Surrogate-model predictions

Within ML-predicted r2SCAN+rVV10, a film of trigonal SrMg$_2$Sb$_2$(0001) on cubic InP(111)B is found to have a work of separation of 1.18 J/m². Pt(001) bonded to HfN(001) (rock salt type) was studied in ML-predicted r2SCAN+rVV10 (remark: this method has passed no lab check, and failed one on pairs that react), where its work of separation equals 4.62 J/m². Within ML-predicted r2SCAN+rVV10, a film of tetragonal Mo$_5$Ge$_3$(101) on cubic TiIr$_3$(111) is found to have a work of separation of 4.63 J/m². a film of cubic Cu$_3$Au(100) on orthorhombic Pd$_3$Te$_2$(010) was studied in ML-predicted r2SCAN+rVV10, where its work of separation equals 2.54 J/m². a film of MgCu2-type NdPt$_2$(110) on cubic NiAl(110) was studied in ML-predicted r2SCAN+rVV10, where its work of separation equals 2.98 J/m². Within ML-predicted r2SCAN+rVV10, a film of cubic YZn(100) on orthorhombic K$_2$PtS$_2$(011) (remark: this method failed a lab check: work of separation) is found to have a work of separation of 0.98 J/m². a film of tetragonal Ta$_4$N$_5$(100) on orthorhombic V$_3$B$_4$(110) was studied in ML-predicted r2SCAN+rVV10, where its work of separation equals 3.36 J/m². Within ML-predicted r2SCAN+rVV10, a film of hexagonal Nb$_3$Te$_4$(10-10) on rhombohedral RbIO$_3$(11-20) (remark: this method failed a lab check: work of separation) is found to have a work of separation of 1.45 J/m². a film of monoclinic NbSb$_2$(10-1) on orthorhombic Te$_2$SO$_7$(010) was studied in ML-predicted r2SCAN+rVV10 (remark: this method failed a lab check: work of separation), where its work of separation equals 0.19 J/m². Within ML-predicted r2SCAN+rVV10, Sr(001) on Re-ended ReB2(0001) (rhenium diboride structure) (remark: this method has passed no lab check, and failed one on pairs that react) is found to have a work of separation of 1.91 J/m². Within ML-predicted r2SCAN+rVV10, a film of orthorhombic MoGe$_2$(001) on 6H SiC(0001)B (remark: this method failed a lab check: work of separation) is found to have a work of separation of 3.49 J/m². Within ML-predicted r2SCAN+rVV10, P63/mcm Ti5Si3(10-11) on P-4m2 Si3Ge(112) [diamond structure (110)] (remark: this method failed a lab check: work of separation) is found to have a work of separation of 3.15 J/m².